Estimated by a model fitted to DFT

We ran ML-predicted r²SCAN+rVV10 on P4/mbm Mo3B2(100) on Cmc21 WP2(021) and found that its work of interfacial separation is 4.2 J m-2.